Estimates for ideal, clean interfaces

{"formula": "Pm-3m YPt3(111) on F-43m NdPdBi(100)", "xc": "estimated r2SCAN+rVV10", "remark": "this method failed a lab check: work of separation", "ideal work of separation (W_sep) [J/m^2]": 2.4}
{"formula": "Ti3AlC (100) grown on Co2FeGa (111)", "xc": "estimated r2SCAN+rVV10", "ideal work of separation (W_sep) [J/m^2]": 4.5}
{"formula": "Hf3Ge2 (111) grown on MgAu (110)", "xc": "estimated r2SCAN+rVV10", "ideal work of separation (W_sep) [J/m^2]": 2.4}
{"formula": "Pbam Ru5Si3(110) on Cmcm Pd3Te2(010)", "xc": "estimated r2SCAN+rVV10", "ideal work of separation (W_sep) [J/m^2]": 3}
{"formula": "V (110) grown on SrIn2P2 (10-10)", "xc": "estimated r2SCAN+rVV10", "remark": "this method failed a lab check: work of separation", "ideal work of separation (W_sep) [J/m^2]": 2}
{"formula": "Be (10-11) grown on Ti (10-11)", "xc": "estimated r2SCAN+rVV10", "ideal work of separation (W_sep) [J/m^2]": 4}
{"formula": "HfTe3 (001) grown on Pr2O2Te (101)", "xc": "estimated r2SCAN+rVV10", "remark": "this method failed a lab check: work of separation", "ideal work of separation (W_sep) [J/m^2]": 0.6}
{"formula": "VB (010) grown on RbTmO2 (0001)", "xc": "estimated r2SCAN+rVV10", "remark": "this method failed a lab check: work of separation", "ideal work of separation (W_sep) [J/m^2]": 0.4}
{"formula": "hexagonal MoTe2 (0001) grown on RbNdO2 (0001)", "xc": "estimated r2SCAN+rVV10", "ideal work of separation (W_sep) [J/m^2]": 0.3}
{"formula": "TaRuSb (110) grown on TmNiSb (110)", "xc": "estimated r2SCAN+rVV10", "ideal work of separation (W_sep) [J/m^2]": 3.7}
{"formula": "Pna21 CdP2(010) on Pnma SrY2O4(001)", "xc": "estimated r2SCAN+rVV10", "ideal work of separation (W_sep) [J/m^2]": 0.8}
{"formula": "TaAs (001) grown on Co2Si (001)", "xc": "estimated r2SCAN+rVV10", "ideal work of separation (W_sep) [J/m^2]": 4.6}
{"formula": "Co(0001) on Ca-ended CaZrO3(010) (orthorhombic perovskite structure)", "xc": "estimated r2SCAN+rVV10", "remark": "this method failed a lab check: a work of adhesion's change between two substrates", "separation work [J/m^2]": 1.2}
{"formula": "YGe (111) grown on cubic SrZrO3 (110)", "xc": "estimated r2SCAN+rVV10", "remark": "this method failed a lab check: work of separation", "ideal work of separation (W_sep) [J/m^2]": 1.5}
{"formula": "Pt3Si (10-1) grown on CuBr (110)", "xc": "estimated r2SCAN+rVV10", "remark": "this method failed a lab check: work of separation", "ideal work of separation (W_sep) [J/m^2]": 1.1}
{"formula": "NiB (111) grown on NbRh3 (100)", "xc": "estimated r2SCAN+rVV10", "ideal work of separation (W_sep) [J/m^2]": 4.5}
{"formula": "FeSn (0001) grown on Mg (10-10)", "xc": "estimated r2SCAN+rVV10", "ideal work of separation (W_sep) [J/m^2]": 2.1}
{"formula": "Ta5Ge3 (110) grown on B6P (0001)", "xc": "estimated r2SCAN+rVV10", "remark": "this method failed a lab check: work of separation", "ideal work of separation (W_sep) [J/m^2]": 4.1}
{"formula": "AlF3 (0001) grown on CaMg2Bi2 (0001)", "xc": "estimated r2SCAN+rVV10", "ideal work of separation (W_sep) [J/m^2]": 1.1}
{"formula": "VB2 (10-11) grown on Ti5Al2C3 (0001)", "xc": "estimated r2SCAN+rVV10", "ideal work of separation (W_sep) [J/m^2]": 4.7}
{"formula": "MgCu2 (111) grown on CaCd2Sb2 (10-11)", "xc": "estimated r2SCAN+rVV10", "remark": "this method failed a lab check: work of separation", "ideal work of separation (W_sep) [J/m^2]": 1.5}
{"formula": "SrTl (111) grown on Ti3AlC (111)", "xc": "estimated r2SCAN+rVV10", "ideal work of separation (W_sep) [J/m^2]": 2.4}
{"formula": "P3121 GaPO4(10-12) on P3121 GeO2(10-11)", "xc": "estimated r2SCAN+rVV10", "ideal work of separation (W_sep) [J/m^2]": 1.7}
{"formula": "TiO2 (100) [P42/mnm] grown on RuGa2 (010)", "xc": "estimated r2SCAN+rVV10", "ideal work of separation (W_sep) [J/m^2]": 0.8}